Machine-learning estimates, not calculations

## Mo2GaC(0001) (P63/mmc)/Cr2O3(01-12) (R-3c) junction
ML-r2SCAN+rVV10 results
remark: this method failed a lab check: work of separation
work of separation: 2.9 J/m²

## MnPt(110) (P4/mmm)/Pr2O2Te(103) (I4/mmm) junction
ML-r2SCAN+rVV10 results
remark: this method failed a lab check: work of separation
work of separation: 1.5 J/m²

## HfSi2(101) (C49 type)–TiN(001) interface
ML-r2SCAN+rVV10 results
remark: this method has passed no lab check, and failed one on pairs that react
work of separation: 1.5 J/m²

## Ni2Ge(100) (Pnma)/NaYS2(0001) (R-3m) junction
ML-r2SCAN+rVV10 results
remark: this method failed a lab check: work of separation
work of separation: 1 J/m²

## Ca4As2O(001) (I4/mmm)/AgYTe2(001) (P-421m) junction
ML-r2SCAN+rVV10 results
work of separation: 0.5 J/m²

## HfSiS(001) (P4/nmm)/ZrO2(111) (Fm-3m) junction
ML-r2SCAN+rVV10 results
remark: this method failed a lab check: work of separation
work of separation: 0.4 J/m²

## Ca(110) (Fm-3m)/ZrRu(111) (Pm-3m) junction
ML-r2SCAN+rVV10 results
work of separation: 2.7 J/m²

## NbP(001) (I41md)/Cs(100) (Im-3m) junction
ML-r2SCAN+rVV10 results
work of separation: 0.8 J/m²

## ZrO2(110) (Fm-3m)/CaPtO3(110) (Cmcm) junction
ML-r2SCAN+rVV10 results
work of separation: 2.6 J/m²

## TiS2(0001) (P-3m1)/InAs(110) (F-43m) junction
ML-r2SCAN+rVV10 results
work of separation: 0.4 J/m²

## Ti2AlN(10-10) (P63/mmc)/CaTe(100) (Fm-3m) junction
ML-r2SCAN+rVV10 results
remark: this method failed a lab check: work of separation
work of separation: 0.6 J/m²

## Pnma CoB(110) on Fd-3m ZnAl2O4(100)
ML-r2SCAN+rVV10 results
remark: this method failed a lab check: work of separation
work of separation: 2.9 J/m²

## YMg(100) (Pm-3m)/SbI3(10-11) (R-3) junction
ML-r2SCAN+rVV10 results
remark: this method failed a lab check: work of separation
work of separation: 2.7 J/m²

## HoS(100) (Fm-3m)/Pt(110) (Fm-3m) junction
ML-r2SCAN+rVV10 results
work of separation: 3.1 J/m²

## Ni3B(011) (Pnma)/TbZn(100) (Pm-3m) junction
ML-r2SCAN+rVV10 results
work of separation: 4.1 J/m²

## W2B(211) (I4/mcm)/BaZrO3(110) (Pm-3m) junction
ML-r2SCAN+rVV10 results
remark: this method failed a lab check: work of separation
work of separation: 1.9 J/m²

## N-ended Ta2N(−12−11) (ε-Fe2N type)–Ru(0001) interface
ML-r2SCAN+rVV10 results
remark: this method has passed no lab check, and failed one on pairs that react
work of separation: 4.5 J/m²

## Pnnm CrB4(001) on F-43m AlP(110)
ML-r2SCAN+rVV10 results
remark: this method failed a lab check: work of separation
work of separation: 2.1 J/m²

## Al2O3(01-12) (R-3c)/SmSI(0001) (R-3m) junction
ML-r2SCAN+rVV10 results
work of separation: 0.3 J/m²

## SrO-ended SrTiO3(001) (cubic perovskite type)–Pd(111) interface
ML-r2SCAN+rVV10 results
remark: this method failed a lab check: a work of adhesion's change between two substrates
work of separation: 1.1 J/m²

## TaRu(101) (P4/mmm)/NiAs(10-10) (P63/mmc) junction
ML-r2SCAN+rVV10 results
work of separation: 3.2 J/m²

## HgI2(001) (P42/nmc)/P(010) (Cmce) junction
ML-r2SCAN+rVV10 results
work of separation: 0.2 J/m²

## Al(111) (Fm-3m)/BaSnO3(110) (Pm-3m) junction
ML-r2SCAN+rVV10 results
remark: this method failed a lab check: work of separation
work of separation: 2.3 J/m²

## Pm-3m ScRh3(100) on P63/mmc Ru(10-11)
ML-r2SCAN+rVV10 results
work of separation: 5.2 J/m²

## CoAl(110) (Pm-3m)/ZnV2O6(001) (C2/m) junction
ML-r2SCAN+rVV10 results
remark: this method failed a lab check: work of separation
work of separation: 1.4 J/m²

## P4/nmm TaMoN(001) on Pm-3m BaSnO3(100)
ML-r2SCAN+rVV10 results
remark: this method failed a lab check: work of separation
work of separation: 2.4 J/m²

## Ti8C5(01-12) (R-3m)/ScAl3(100) (Pm-3m) junction
ML-r2SCAN+rVV10 results
work of separation: 2.4 J/m²

## Ir3Ge7(100) (Im-3m)/NbAs(001) (I41md) junction
ML-r2SCAN+rVV10 results
work of separation: 3.6 J/m²

## P4/nmm CaHCl(001) on C2/c Bi2Se3O10(110)
ML-r2SCAN+rVV10 results
work of separation: 0.3 J/m²

## RuAl(100) (Pm-3m)/SrS2(100) (I4/mcm) junction
ML-r2SCAN+rVV10 results
remark: this method failed a lab check: work of separation
work of separation: 2.8 J/m²

## BaNb4O6(001) (P4/mmm)/Se(10-10) (P3121) junction
ML-r2SCAN+rVV10 results
remark: this method failed a lab check: work of separation
work of separation: 0.9 J/m²

## ZrS(001) (P4/nmm)/CrGeTe3(0001) (R-3) junction
ML-r2SCAN+rVV10 results
remark: this method failed a lab check: work of separation
work of separation: 0.4 J/m²